| crystal | symmetry | method | result |
|---|---|---|---|
| As3 Cs1 O12 Th2 | P-1, no. 2 | ML-r²SCAN | optical anisotropy Δn 0.05 |
| Zr10H25C14N3O11 | P1 | ML-r²SCAN+SOC | electronic band gap at the r2SCAN+SOC level 1.9 eV |
| Zr3Ir2Si3 | P-62m | ML-r²SCAN | 633 nm reflectance 53 % |
| ScMoO4Cl | P-1 | ML-r²SCAN and HSE06 | infrared intensity sum 6474 km/mol |